Machine-learning estimates, not calculations

Formula	Functional	Remark	Work of separation [J/m²]
bcc W(111) grown on orthorhombic Ir₃Si₄(100)	ML-r2SCAN+rVV10	-	4.57
AlB2-type YSi₂(112̄0) grown on hexagonal Ti₂AlC(0001)	ML-r2SCAN+rVV10	-	3.2
hexagonal Ti₅Si₃(101̄0) grown on hexagonal Mg(101̄0)	ML-r2SCAN+rVV10	-	2.25
hexagonal Ni₃N(112̄1) grown on hexagonal YCu₅(101̄0)	ML-r2SCAN+rVV10	-	3.66
rhombohedral MgPSe₃(0001) grown on cubic GaN(111)A	ML-r2SCAN+rVV10	-	1.2
cubic FeRh(110) grown on monoclinic Lu₂WO₆(101)	ML-r2SCAN+rVV10	this method failed a lab check: work of separation	1.69
bcc Li(100) grown on CsCl-type NdZn(100)	ML-r2SCAN+rVV10	-	1.5
tetragonal Hf₃Si₂(110) grown on monoclinic NbTe₂(201̄)	ML-r2SCAN+rVV10	-	2.61
cubic Pd₃Sn(110) grown on orthorhombic BaB₂Se₆(001)	ML-r2SCAN+rVV10	this method failed a lab check: work of separation	1.3
β-Mo₂N(100) grown on tetragonal Sn(110)	ML-r2SCAN+rVV10	-	2.07
Li(110) on KMgF3(110) (cubic perovskite structure)	ML-r2SCAN+rVV10	this method failed a lab check: a work of adhesion's change between two substrates	0.73
trigonal Er₂O₂Se(0001) grown on cubic BP(111)B	ML-r2SCAN+rVV10	-	1.15